Estimates, from a fitted model

compound | ML-estimated energy gap [eV]
NbCrIrO6 = 1.25
Zn2GaAgS4 = 2.81
Eu3Sb4.95V0.05O12 = 2.06
La4Fe(YSe5)2 = 0.95
KO12Te2V3 = 2.56
Sr4In2Te2S5 = 2.33
Sn0.98Mn0.02O2 = 3.73
K2In3CuS6 = 2.05
Tl2HgGeSe4 = 1.31
Li5InSe4 = 2.90
Ba2ZnWS6 = 1.79
Al2PtSe0.17S3.83 = 1.91
CaCd2In9Sb3P8 = 0.81
K2NaYI6 = 3.69
As0.1P0.9 = 0.39
Cd0.91Be0.09Te = 1.71
K2In2Cl6 = 3.38
Fe2BN2Cl = 2.05
In0.31Ga0.69As = 1.02
NaDy0.15Sm0.85P2S6 = 2.59
CdAlO2F4 = 3.71
Rb4HgI6 = 3.20
Ge6F10O7 (No. 11) = 5.80
LaLu0.01Tm0.99Se3 = 1.50
Ca5Ga6O14 = 4.79
Cs0.04Rb0.96ReO4 = 4.56
CeCoB5O10 (No. 14) = 3.66
YSbO4 = 4.29
Cs1.95K0.05RbBiCl6 = 3.33
Cu15Ag2Sn6SeS21 = 1.03
Mg0.85Yb0.15C2 = 2.42
ZnSi0.96Ge0.04As2 (No. 122) = 1.82